Estimated by a model fitted to DFT

| Crystal | Functional | Remark | Work of separation [J/m2] |
|---|---|---|---|
| Mo2N(001) [I41/amd] on Ir4Si5(001) [P21/m] | ML-predicted r2SCAN+rVV10 | - | 3.34 |
| TiN(001)/VSi2(11−21) (C40 type) stack | ML-predicted r2SCAN+rVV10 | this method has passed no lab check, and failed one on pairs that react | 1.95 |